Estimates, from a fitted model

Columns: ML-estimated bandgap [electron volts]; ML-estimated thermal conductivity λ [W/mK]; ML-estimated ε_0
NbTe4Cl3.92Br0.08O = 1.27 0.77 15.1
BeGe0.5Sn0.5P2 = 1.69 21 11.3
Sr2Ni0.3Zn0.7TeO6 = 3.97 1.9 14.2
RbSr1.96Ca0.04Fe2N3 = 0.76 3.8 15.8
Zn0.4Mn0.6Ga2Se4 = 2.45 1.9 10.2
RbV3(WO6)2 = 1.33 2.0 22.5
Cu0.05Li0.95Ga5Se8 = 2.42 2.3 9.9
Ag0.98Na0.02ScHfS4 = 1.75 1.4 19.0
ZnPS2.7O0.3 = 3.49 1.7 11.1
BaSe0.2S0.8 = 3.53 3.3 11.7
Pb0.3Ba0.7F2 [Fm-3m, No. 225] = 6.18 1.4 13.1
Pr3Si2Se8Br = 2.19 0.65 14.8
TiO1.92S0.08 = 2.80 4.2 46.7
BiSe3 = 0.72 0.9 31.1
K4NiP2S8 = 2.03 1.2 7.5
Ga6Te10Pb0.7Sn0.3 = 1.03 1.0 16.6
Ga0.77In0.23N0.75Sb0.25 = 0.84 9 13.9
Rb3YBr6 = 5.20 0.69 6.2
Cs2Ge3(CrS5)2 = 1.72 1.0 9.4
Cs2AgBi0.6Sb0.4Br6 = 2.15 0.33 13.5
Yb0.8La0.2Br3 = 3.35 0.77 8.0
K1.84Ag0.16O = 2.38 1.4 9.5
TiAg2Te3 [C2/m, No. 12] = 0.27 0.53 29.8
Li0.4Rb0.6MgN = 2.31 3.9 12.6